{"compound": "Te-doped Cu at 700 K", "method": "ML-r2SCAN", "free energy of grain boundary segregation [eV]": -0.93}
{"compound": "Tc-doped Al at 750 K", "method": "ML-r2SCAN", "free energy of grain boundary segregation [eV]": -0.27}
{"compound": "Pt-doped Al at 700 K", "method": "ML-r2SCAN", "free energy of grain boundary segregation [eV]": -0.56}
{"compound": "Ti in Cu at 750 K", "method": "ML-r2SCAN", "free energy of grain boundary segregation [eV]": -0.43}